{"formula": "CaTl2Si2O8", "sg": "P-1, triclinic", "xc": "ML-r²SCAN", "rigidity modulus [GPa]": 33.3}
{"formula": "La9Zn3Ga2Ag6", "sg": "Fm-3m, cubic", "xc": "ML-r²SCAN", "bulk modulus K [GPa]": 54}
{"formula": "YSb (yttrium antimonide)", "sg": "Fm-3m, cubic", "case": "(1 1 0)-oriented surface", "xc": "ML-r²SCAN+rVV10", "WF [eV]": 4.12}
{"formula": "Sc5ZrIr6", "sg": "Immm, orthorhombic", "case": "neutral Sc vacancy, Sc-rich", "xc": "ML-r²SCAN", "ΔE_f [eV]": 3.18}
{"formula": "CuS on a GaN(10-10) substrate", "xc": "ML-r²SCAN with HSE06 band edges", "remark": "this method failed a lab check", "Schottky barrier to the conduction band [eV]": 1.32}
{"formula": "ZrCuS2", "sg": "P2_1/c, monoclinic", "case": "neutral S vacancy, S-rich", "xc": "ML-r²SCAN+rVV10", "ΔE_f [eV]": 3.52}
{"formula": "Pd9In2Sb", "sg": "P4/mmm, tetragonal", "xc": "ML-r²SCAN", "ħω_p [eV]": 3.38}
{"formula": "ScAlGa8Fe2", "sg": "P6_3mc, hexagonal", "xc": "ML-r²SCAN, from the Fermi surface", "mean intraband plasma frequency [eV]": 2.31}
{"formula": "interface of KNbO3 with LaAl0.75Y0.25O3, (001) orientation, at the in-plane lattice constant of LaGaO3", "xc": "an ML model of a dielectric-dependent hybrid with spin–orbit coupling", "remark": "this method failed a lab check", "hole barrier from the first layer into the second layer [eV]": -0.02}
{"formula": "CuZn(110)–litharge-structured PbO(001) interface", "xc": "ML-r²SCAN+rVV10 with HSE06 band edges", "Schottky barrier to the conduction band [eV]": 1.03}
{"formula": "P6/mmm NbAu2(10-10) on R-3m Bi2Te2Se(0001)", "xc": "ML-r²SCAN+rVV10 with HSE06 band edges", "remark": "this method failed a lab check", "Schottky barrier to the conduction band [eV]": -0.72}
{"formula": "Ga4Sb3As", "sg": "Pmn2_1, orthorhombic", "case": "(1 1 1)-oriented surface", "xc": "ML-r²SCAN", "specific surface energy [J m⁻²]": 0.58}
{"formula": "a-ZrO2/Ga3Hf interface", "xc": "ML-r²SCAN", "remark": "a learned potential made the glass", "unrelaxed work of adhesion [J m⁻²]": 1.28}
{"formula": "Fd-3m CoAl2O4(110) on P42/mnm TiO2(101)", "xc": "ML-r²SCAN+rVV10 with HSE06 band edges", "hole barrier from the film into the substrate [eV]": 0.72}
{"formula": "ZnAl2O4", "sg": "Imma", "case": "Al and Zn on each other's sites, charge: 0", "xc": "ML-r²SCAN", "formation energy of a close antisite pair [eV]": -0.02}
{"formula": "La2Ho2Ga12Ni7", "sg": "C2/m, monoclinic", "xc": "ML-r²SCAN", "remark": "4f levels left out", "predicted E_gap [eV]": 0.00}
{"formula": "SrAl2O4 (strontium aluminate)", "sg": "Pnma, orthorhombic", "xc": "ML-r²SCAN", "electron effective mass m* [mₑ]": 0.59}
{"formula": "Ca8Al12Pt3Rh", "sg": "Pmn2_1, orthorhombic", "xc": "ML-r²SCAN", "predicted E_gap [eV]": 0.00}
{"formula": "SbI3(0001)/B6As(10-11) interface", "xc": "ML-r²SCAN+rVV10", "remark": "this method failed a lab check", "work of separation W_sep [J m⁻²]": 0.81}
{"formula": "Hf5Sn7O24", "sg": "Pmmm, orthorhombic", "xc": "ML-r²SCAN", "rigidity modulus [GPa]": 104}
{"formula": "AgAcF4", "sg": "I4_1/amd, tetragonal", "xc": "ML-r²SCAN", "m_h [mₑ]": 12.2}
{"formula": "Fd-3m La2Zr2O7(110) on C2/c Y2SiO5(11-1)", "xc": "ML-r²SCAN+rVV10", "remark": "this method failed a lab check", "work of separation W_sep [J m⁻²]": 1.32}
{"formula": "CuInSe2(101)/trigonal Pr2O3(0001) heterojunction", "xc": "ML-r²SCAN+rVV10 with HSE06 band edges", "remark": "4f levels left out", "hole barrier from the film into the substrate [eV]": 1.79}
{"formula": "Mg(0001)–Ta-ended TaN(0001) (ε-TaN type) interface", "xc": "ML-r²SCAN+rVV10", "remark": "this method failed a lab check", "work of separation W_sep [J m⁻²]": 3.33}